Surrogate-model predictions for known or invented materials (not first-principles results):

When amorphous Ti52Al39Ta9 oxide is calculated with an ML model of a learned potential, the density ρ is 4.3 g/cm³.
When amorphous Si$_{0.71}$B$_{0.25}$Al$_{0.04}$O$_{1.86}$ is calculated with ML-DFT-r2SCAN (remark: a learned potential made the glass), the static dielectric constant ε$_0$ is 3.7.
We ran ML-DFT-HSE06 on SrGd2O4 in Fd-3m and found that its high-frequency relative permittivity is 3.5.
We ran ML-r²SCAN+rVV10 on K5Na4In3Cl16 in I23 and found that its hole effective mass is 8 m_0.
We ran ML-r²SCAN+rVV10 on amorphous Y$_{0.51}$La$_{0.49}$O$_{1.5}$ (remark: a learned potential made the glass) and found that its energy of formation from the elements is -3.7 eV atom⁻¹.
We ran ML-DFT-r2SCAN on YSi2Sn2Pd2Pt in Pnma and found that its unscreened plasma frequency is 3.8 eV.
We ran ML-r²SCAN and r²SCAN+rVV10 on Ba$_3$Bi$_2$Te$_2$O$_4$ in R$\bar{3}$m, rhombohedral and found that its high-frequency relative permittivity is 7.8.
We ran ML-r²SCAN+D3 on amorphous S$_{0.71}$Ga$_{0.18}$As$_{0.11}$ (remark: a learned potential made the glass) and found that its form. energy is -0.2 eV atom⁻¹.
We ran ML-r²SCAN+rVV10 on C$_{14}$H$_{32}$I$_4$P$_2$Se$_2$ in P$\bar{1}$, triclinic and found that its estimated bandgap is 2.2 eV.
When a Nb$_2$AlC/AlGaN$_2$(000$\bar{1}$) Schottky junction is calculated with ML-DFT-r2SCAN, the interface energy E$_{int}$ is -1.0 J m-2.
We ran ML-r²SCAN with HSE06 band edges on Mo3Ge on AlGaN2(000-1) (remark: this method failed a lab check) and found that its n-SBH is 1.9 eV.
When AgScS2 in P4/nbm is calculated with ML-DFT-r2SCAN, the isotropic average of the lattice thermal conductivity tensor at 300 K without isotopic disorder (phonon Boltzmann equation, r2SCAN meta-GGA) is 1.5 W/mK.
We ran an ML model of a dielectric-dependent hybrid + SOC on β-Al$_{0.25}$In$_{0.25}$Ga$_{1.5}$O$_3$/β-AlIn$_x$Ga$_{1-x}$O$_3$ (x = 0.25), strained to β-Al$_{0.75}$In$_{0.5}$Ga$_{0.75}$O$_3$ (010) (remark: this method failed a lab check) and found that its band offset VBM(β-Al$_{0.25}$In$_{0.25}$Ga$_{1.5}$O$_3$) − VBM(β-AlIn$_{0.25}$Ga$_{0.75}$O$_3$) is 0.1 eV.
We ran an ML model of the study of adsorption in HSE06 (starting from r²SCAN's structures) on KSi$_2$P$_3$(10$\bar{1}$) in C2/c, monoclinic and found that its E$_{ads}$ of CO (HSE06) is -0.4 eV.
We ran ML-DFT-r2SCAN on In2Zr2N3 in R-3m and found that its bulk resistivity at room temperature is 34 micro-ohm cm.
When a Sc$_3$In/InAlP$_2$(110) Schottky junction is calculated with ML-DFT-r2SCAN, the interface energy E$_{int}$ is -1.4 J m-2.
When CuZn$_2$AlTe$_4$ in Pmma, orthorhombic is calculated with ML-DFT-r2SCAN, the high-frequency relative permittivity is 8.
When Sn migration by the interstitial mechanism in SnVS3 in R-3 (charge: 1, path: the easiest) is calculated with ML-r²SCAN on a learned potential's paths, the diffusion barrier is 0.6 eV.
When SrTi$_2$V$_2$ZnO$_9$ in Cc, monoclinic is calculated with ML-r²SCAN, without spin-orbit coupling, over all directions, the effective mass of electrons is 4 m_0.
We ran ML-r²SCAN+U and HSE06 on Ca$_2$VMoAs$_2$O$_{12}$ in P4/n, tetragonal and found that its static dielectric constant is 12.
When Rh$_2$RuO$_6$(111) in P4$_2$/mnm, tetragonal is calculated with ML-DFT-r2SCAN, the surface energy σ is 1.7 J m-2.
We ran ML-r²SCAN with HSE06 band edges on a Ti monovacancy in TiO$_2$ in Fm$\bar{3}$m, cubic (remark: further charges may be stable) and found that its acceptor ionization energy (−/0) is 1.1 eV.
When CsVMoO$_6$ in Imma, orthorhombic is calculated with ML-DFT-r2SCAN, the estimated bandgap is 1.9 eV.
We ran ML-DFT-PBEsol on Sc$_3$GaC in Cmcm, orthorhombic and found that its incompressibility is 94 GPa.